Surrogate-model predictions

ML-r2SCAN+rVV10 gives tetragonal ZnF₂(101) deposited on orthorhombic RuAs₂(010) a work of interfacial separation of 0.42 J/m2.
ML-r2SCAN+rVV10 predicts that P63/mmc Os(0001) on Pm-3n Nb3Au(111) has a work of interfacial separation of 5.1 J/m2.
ML-r2SCAN+rVV10 predicts that orthorhombic WP₂(010) deposited on orthorhombic TiGe₂(111) has a work of interfacial separation of 1.92 J/m2.
ML-r2SCAN+rVV10 gives orthorhombic SrNbO₃(100) deposited on hexagonal Zr₅Si₃(101̄0) a work of interfacial separation of 2.37 J/m2.
ML-r2SCAN+rVV10 gives hexagonal Ti₅Si₃(101̄1) deposited on cubic K(110) a work of interfacial separation of 0.92 J/m2.
ML-r2SCAN+rVV10 gives rhombohedral Fe₂O₃(101̄1) deposited on orthorhombic MoO₃(100) a work of interfacial separation of 0.32 J/m2.
ML-r2SCAN+rVV10 predicts that rhombohedral Fe₂O₃(011̄2) deposited on cubic C(110) has a work of interfacial separation of 1.91 J/m2.
ML-r2SCAN+rVV10 predicts that cubic LuPd(100) deposited on tetragonal IrO₂(110) has a work of interfacial separation of 5.6 J/m2.
ML-r2SCAN+rVV10 predicts that I4/mcm Ta5Si3(110) on Aea2 Si2CN4(100) (remark: this method failed a lab check: work of separation) has a work of interfacial separation of 2.56 J/m2.
ML-r2SCAN+rVV10 gives monoclinic Hf₂Te(001) deposited on tetragonal TaRu(101) a work of interfacial separation of 2.35 J/m2.
ML-r2SCAN+rVV10 predicts that monoclinic Pt₃Si(110) deposited on hexagonal SrPd₅(0001) has a work of interfacial separation of 3.5 J/m2.
ML-r2SCAN+rVV10 gives Cmcm Fe3Al2Si4(010) on Fd-3m Ge(111) (remark: this method failed a lab check: work of separation) a work of interfacial separation of 2.14 J/m2.
ML-r2SCAN+rVV10 predicts that cubic YbIn(111) deposited on tetragonal FePt(101) has a work of interfacial separation of 2.63 J/m2.
ML-r2SCAN+rVV10 gives cubic ZnSe₂(110) deposited on hexagonal LiO(101̄2) a work of interfacial separation of 0.54 J/m2.
ML-r2SCAN+rVV10 gives P42/mnm TaO2(110) on Fdd2 PtF4(010) (remark: this method failed a lab check: work of separation) a work of interfacial separation of 3.36 J/m2.
ML-r2SCAN+rVV10 predicts that orthorhombic Cu₃Sn(021) deposited on hexagonal CoSn(101̄0) has a work of interfacial separation of 2.7 J/m2.